According to ML-r2SCAN+U+rVV10, the (010) diantimony tetroxide surface (C2/m) (from the bulk band edges) has an ionization energy of 6.10 eV.

According to ML-HSE06 hybrid DFT, CdAl3Sb5 (P2221) has a predicted band gap of 1.28 eV.